The numbers that follow are not calculations or measurements: all are machine-learned estimates of what the specified method would give. Some random noise has been added.

Applied to the nearest-neighbour configuration of one Au atom in place of a host W atom and an extra Pd atom between lattice sites in bulk 2H-WSe2 (remark: all defects neutral), estimated HSE06 gives the defect-defect binding energy as 1.9 eV.
For In on the Al sublattice in the first coordination shell of a single H interstitial in wurtzite AlN, we find the estimated HSE06 neutral-pair binding energy (positive when the pair is more stable than its separate neutral parts) to be 1.4 eV.
Estimated HSE06 | Cr at a site normally held by Sn as a nearest neighbour of a single Br atom replacing O in SnO2 | pair binding energy (neutral charge states, negative if unbound) | about 3.06 eV
The estimated HSE06 prediction for the binding energy (energy released when two neutral defects form a neutral pair) of BN (P63/mmc) with the Cr interstitial sitting right next to a single C atom replacing N is 3.8 eV.
When one F atom in place of a host O atom and vanadium at an interstitial site in adjacent positions in the rutile TiO2 lattice is treated with estimated HSE06, the neutral binding energy (referenced to the two isolated neutral defects, positive if pairing is favoured) is about 0.1 eV.
For the nearest-neighbour configuration of the F_Se substitutional defect and substitutional Sn on the Zn site in zinc-blende ZnSe, the binding energy (separated minus paired, all defects neutral) expected from estimated HSE06 is 2.1 eV.
Checked the estimated HSE06 binding energy (drop in energy from two distant neutral defects to one neutral pair) for Fe at an interstitial site paired with Sb substituting for C at nearest-neighbour distance in 4H-SiC and got about 0.6 eV.
